ML estimates for known or invented materials (not calculations).

tetragonal AuLiKSbS4 (space group P-421m, No. 113), (101) slab / ML-r2SCAN+rVV10 / E_vac − E_VBM 5.04 eV
hexagonal GaRb3O3 (space group P63/m, No. 176), (0001) slab / ML-DFT (r2SCAN) / E_vac − E_VBM 3.64 eV
Ba2CdP2 (space group Ibam), (010) surface / ML-DFT (r2SCAN) / E_vac − E_VBM 2.81 eV
monoclinic potassium thiogallate (space group Cm, No. 8), (041) slab / ML-DFT (r2SCAN) / E_vac − E_VBM 5.06 eV
monoclinic LaTcO7C (space group P21, No. 4), (100) slab / ML-r2SCAN+rVV10 / E_vac − E_VBM 8.50 eV
rhombohedral Bi3V2NbNa2O14 (space group R3, No. 146), (3-1-21) slab / ML-DFT (r2SCAN) / E_vac − E_VBM 6.28 eV
monoclinic sodium iron double molybdate (space group C2/c, No. 15), (010) slab / ML-DFT (r2SCAN) / E_vac − E_VBM 7.49 eV
La3Tb3Al2In2Ga2N12 (space group P-1), (010) surface / ML-r2SCAN+rVV10 (remark: 4f levels left out) / E_vac − E_VBM 3.88 eV
orthorhombic Al2CuCsSe4 (space group Ima2, No. 46), (101) slab / ML-DFT (r2SCAN) / E_vac − E_VBM 4.26 eV
Ba3IF5 (space group P4/nmm), (100) surface / ML-DFT (r2SCAN) / E_vac − E_VBM 5.41 eV
orthorhombic TaKN2 (space group Pmmn, No. 59), (001) slab / ML-r2SCAN+rVV10 / E_vac − E_VBM 2.37 eV
orthorhombic CoFe7Y8O24 (space group Pmmm, No. 47), (010) slab / ML-DFT (r2SCAN) / E_vac − E_VBM 5.34 eV
triclinic TlAlLi2BaO6 (space group P1, No. 1), (10-1) slab / ML-DFT (r2SCAN) / E_vac − E_VBM 4.94 eV
orthorhombic Mg2Zn4N3H6F9 (space group Cmc21, No. 36), (110) slab / ML-DFT (r2SCAN) / E_vac − E_VBM 6.26 eV
triclinic SrMgMnP2O8 (space group P-1, No. 2), (01-1) slab / ML-r2SCAN+U / E_vac − E_VBM 6.12 eV
tetragonal Zn2SiS4 (space group I-42m, No. 121), (101) slab / ML-DFT (r2SCAN) / E_vac − E_VBM 6.69 eV